| Formula | Symmetry | Case | Functional | Result |
|---|---|---|---|---|
| CsK₆SbO₆ | No. 166 | - | ML-r2SCAN | mean lattice thermal conductivity with one isotope of each element at 300 K by the Boltzmann equation in r2SCAN 1.64 W/(m K) |
| Zn2InAsN4 | I-4 | - | ML-r2SCAN | mean lattice thermal conductivity with one isotope of each element at 300 K by the Boltzmann equation in r2SCAN 39 W/(m K) |
| ordered Hg₀.₅Zn₀.₅Te | No. 122 | at 300 kelvin | ML-r2SCAN | isotopically pure lattice thermal conductivity 1.14 W/(m K) |
| Zn₂Al₂S₅ | No. 4 | at 300 kelvin | ML-r2SCAN | isotopically pure lattice thermal conductivity 9.2 W/(m K) |
| Sr₁₁Ni₆Se₆S₁₂ | No. 15 | temperature: 300 | ML-r2SCAN | mean lattice thermal conductivity with one isotope of each element at 300 K by the Boltzmann equation in r2SCAN 1.27 W/(m K) |
| Si₂O₃Te | No. 4 | at 300 kelvin | ML-r²SCAN+rVV10 | isotopically pure lattice thermal conductivity 3.8 W/(m K) |
| Ba₄TeOS₂ | No. 10 | at 300 kelvin | ML-r²SCAN+rVV10 | isotopically pure lattice thermal conductivity 1.73 W/(m K) |
| Ag₂ZnGeTe₄ | No. 7 | temperature: 300 | ML-r2SCAN | mean lattice thermal conductivity with one isotope of each element at 300 K by the Boltzmann equation in r2SCAN 0.99 W/(m K) |